These calculated values have been blurred a little, so none is exact.

Turning to the vacancy–vacancy complex (V_{O}–V_{Zr}) in monoclinic ZrO₂, the approximate PBE0 transition level above valence band (-2/-3) amounts to about 4.98 eV.
The approximate DFT (r2SCAN) prediction for the transition level above valence band (+1/0) of the vacancy–H complex (V_{Ge}–Hᵢ) in zinc-blende Si₀.₅Ge₀.₅ (an ordered alloy) (remark: v_Ge–H_i(+1) can rearrange into a lower defect; v_Ge–H_i(0) can rearrange into a lower defect; at or just beyond a band edge in HSE06) is about -0.13 eV.
Note that the approximate DFT (r2SCAN) upper bound on the migration barrier (in all three dimensions) for Zr hopping between interstitial positions in tetragonal TiO₂ (P4₂/mnm, rutile, q = +4) (remark: In r2SCAN a form with the displaced host atom further from the guest, or the host further rearranged, lies up to 0.5 eV below the lowest compact form) is 1.5 eV.
The approximate DFT (r2SCAN) result for the top of the highest hop in which the guest moves of vacancy-mediated Si diffusion on the Co sublattice in hexagonal Co (P6₃/mmc, hcp) is about 1.12 eV.
Approximate DFT (r2SCAN) binding energy (positive if they attract) (N_O(+2) + Si_Hf(0) → N_O–Si_Hf(+2)) for the N–Si complex (N_{O}–Si_{Hf}) in m-HfO₂: about 1.95 eV.
Note on Pd hopping between interstitial positions in monoclinic Al₂O₃ (C2/m, θ-phase, q = +2): migration barrier (along [0 1 0]) with approximate DFT (r2SCAN) is 1.28 eV.
For the Zr–O complex (Zr_{Y}–Oᵢ) in cubic Y₂O₃ (Ia3̄), the transition level above valence band (+1/-1) at the approximate PBE0 level of theory is 2.51 eV.
The entry for the La–Li complex (La_{Hf}–Liᵢ) in monoclinic HfO₂ (P2₁/c) (remark: some electrons of La_Hf–Li_i(-1) may be the host's own; some electrons of La_Hf–Li_i(-2) may be the host's own) records the approximate PBE0 transition level above valence band (-1/-2) as 5.34 eV.
Turning to Hf migration by the interstitial mechanism in MgO (Fm-3m, rock-salt, charge +2, unpaired electrons: 2) (remark: If the spin changes on the way, to 0 unpaired electrons, the barrier in r2SCAN could be as low as 0.82 eV; If the spin changes on the way, to 0 unpaired electrons, the barrier in HSE06 could be as low as 0.78 eV), the approximate hybrid DFT (HSE06) migration barrier (in all three dimensions) amounts to 1.97 eV.
With approximate DFT (r2SCAN), the transition level above valence band (+1/0) for N on O's site next to N on O's site in α-Al2O3 (R-3c) is about 1.40 eV.
